a-Te$_{61}$Sn$_{25}$As$_{14}$ | ML-r²SCAN+rVV10 (remark: a learned potential made the glass) | formation energy relative to the pure elements 0.0 eV/atom
SrCu2P4 [I4/mmm] | ML-r²SCAN | estimated E$_{g}$ 0.0 eV
hexagonal Ra$_{2}$CoVO$_{6}$ [P$\bar{6}$2c] | ML-r²SCAN | estimated E$_{g}$ 1.2 eV
neodymium niobate (22$\bar{1}$)/gadolinium niobate (010) stack | ML-r²SCAN+rVV10 (remark: this method failed a lab check) | ideal work of separation 1.7 J m⁻²
R-3m RbSmS2(10-14) on Pm-3m BaZrO3(110) | ML-r²SCAN+rVV10 with HSE06 band edges (remark: 4f levels left out) | valence band offset ΔE$_{v}$ (positive if lower in BaZrO$_{3}$) 1.9 eV
orthorhombic Pd$_{3}$(AsO$_{4}$)$_{2}$(230) surface [Pmn2$_{1}$], from the bulk band edges | ML-r²SCAN | IP 6.6 eV
tetragonal LiBGeSe$_{4}$ [I$\bar{4}$] | ML-r²SCAN+rVV10 | bulk modulus B 39 GPa
orthorhombic Ba$_{3}$Au$_{4}$As$_{4}$(121) surface [Immm] | ML-r²SCAN | work function Φ 3.4 eV
monoclinic RbAlP$_{4}$H$_{4}$O$_{14}$ [C2/c] | ML-r²SCAN and r²SCAN+rVV10 | high-frequency relative permittivity 2.4
V2W3O14 [Cm], (201) surface | ML-r²SCAN | surface energy σ 0.5 J m⁻²
cubic Ba$_{3}$PN [Pm$\bar{3}$m] | ML-r²SCAN and r²SCAN+rVV10 | static dielectric constant ε$_{0}$ 94
orthorhombic Mg$_{2}$GaPN$_{4}$(011) surface [Pmn2$_{1}$] | ML-r²SCAN | surface energy σ 1.6 J m⁻²